At the ML-r²SCAN level, AlCa2FePSe3 [P-6m2] shows a ν of 0.26.
At the ML-r²SCAN level, Ac2Ge3Pd4Se [P-4m2] shows a ν of 0.37.
At the ML-r²SCAN level, Ag6InTe [P4/mmm] shows a ν of 0.39.
At the ML-r²SCAN level, CFe3La [Pm-3m] shows a ν of 0.29.
According to ML-r2SCAN+rVV10, CuInSe4Sn [Imma] has a ν of 0.32.
At the ML-r²SCAN level, AgHf [Pm-3m] shows a ν of 0.35.
According to ML-r²SCAN, Ge6Os7Zr4 [Im-3m] has a ν of 0.28.
According to ML-r²SCAN, Mn2PdPt9 [P4/mmm] has a ν of 0.34.
According to ML-r²SCAN, PdRhRuSi [F-43m] has a ν of 0.37.
According to ML-r²SCAN, AgO12Tl3V4 [Im-3] has a ν of 0.34.
At the ML-r²SCAN level, LaZn2 [C2/c] shows a ν of 0.34.
At the ML-r²SCAN level, CuLa2RbSe4 [Cmcm] shows a ν of 0.28.
According to ML-r²SCAN, Au2Ge3K4P4Pt [P1] has a ν of 0.30.
According to ML-r²SCAN, Pt2Si2Th [I4/mmm] has a ν of 0.33.
At the ML-r²SCAN level, SrAlGa [P63/mmc] shows a ν of 0.18.
At the ML-r2SCAN+rVV10 level, Mg6OS2Se3 [C2/m] shows a ν of 0.22.